Formula, Symmetry, Method, Result
F4̄3m BP(111)B with a P4₂/mnm MnO₂(100) overlayer, -, ML-r2SCAN+rVV10 with HSE06 band edges, valence offset (film less substrate) -1.11 eV
Ni₃Cu₂Au₂, C2/m, ML-HSE06 hybrid DFT, predicted band gap 0.00 eV